These calculated values have been blurred a little, so none is exact

approximate HSE06 run on α-Al2O3, magnesium at an aluminum site beside carbon at an oxygen site (remark: the host may rearrange around C_O–Mg_Al(+3); C_O(+4) may not be converged) finished: stabilization energy of the pair in C_O(+4) + Mg_Al(-1) → C_O–Mg_Al(+3) = 1.99 eV
approximate HSE06 run on β-Ga2O3, nearest-neighbour pair of an interstitial Li atom and the Be-on-Ga substitution finished: reaction energy gain for Be_Ga(0) + Li_i(+1) → Be_Ga–Li_i(+1) = 0.47 eV
approximate HSE06 run on BN [F-43m], first-neighbour pair formed by S at a site normally held by N and C at a site normally held by B (remark: C_B–S_N(0) can rearrange into a lower defect; C_B–S_N can rearrange into a lower defect) finished: association energy for C_B(-1) + S_N(+1) → C_B–S_N(0) = 1.72 eV
approximate HSE06 run on silicon, In_Si-Pt_Si complex finished: binding energy, neutral complex from neutral partners = 0.8 eV
approximate HSE06 run on wurtzite GaN [P63mc], nearest-neighbour configuration of a single Fe atom replacing Ga and Zn at a site normally held by Ga finished: binding energy with pair and constituents neutral = 0.54 eV
approximate HSE06 run on 4H-SiC, Sc_Si-Si_C pair finished: binding energy (positive if they attract) (Sc_Si(0) + Si_C(+1) + 2 h⁺ → Sc_Si–Si_C(+3)) = 2.58 eV
approximate HSE06 run on monoclinic HfO2, complex of Lu substituting for Hf and a N_O substitution finished: binding energy of the complex formed via Lu_Hf(-1) + N_O(-1) → Lu_Hf–N_O(-2) = -0.82 eV
approximate HSE06 run on wurtzite AlN, Zr on Al's site next to a vacancy of N finished: binding energy (positive if they attract) (between neutral defects) = 3.06 eV
approximate HSE06 run on wurtzite BeO, H atom at an interstitial site beside Li at a Be site finished: pair binding energy (Li_Be(-1) + H_i(+1) → Li_Be–H_i(0)) = 0.91 eV
approximate HSE06 run on β-Si3N4, C on the N sublattice paired with C on the N sublattice at nearest-neighbour distance finished: fixed-charge binding energy for C_N(-1) + C_N(-1) → C_N–C_N(-2) = -0.18 eV
approximate HSE06 run on HfZrO4 [Pc], Y substituting for Hf beside a La atom occupying a Zr site, an ordered alloy finished: complex binding energy with E_F at the conduction band's bottom = -0.06 eV
approximate HSE06 run on zinc-blende SiGe [F-43m], complex of a C_Si substitution and a missing Ge atom, an ordered alloy (remark: C_Si–v_Ge(0) can rearrange into a lower defect; C_Si(0) can rearrange into a lower defect; v_Ge(0) can rearrange into a lower defect) finished: binding energy (positive if they attract) (C_Si(0) + v_Ge(0) → C_Si–v_Ge(0)) = 0.46 eV
approximate HSE06 run on fluorite CaF2, Na_Ca-V_F pair finished: equilibrium binding energy at the conduction band's bottom = -0.34 eV
approximate HSE06 run on C [Fd-3m], substitutional B on the C sublattice paired with P on the C site finished: binding energy evaluated at the conduction band's bottom = 0.34 eV
approximate HSE06 run on HfSiO4 [I41/amd], vacancy on the Hf site next to a H atom at an interstitial site (remark: the host may rearrange around v_Hf–H_i(+2); the host may rearrange around v_Hf(+1)) finished: pair binding energy (v_Hf(+1) + H_i(+1) → v_Hf–H_i(+2)) = 1.83 eV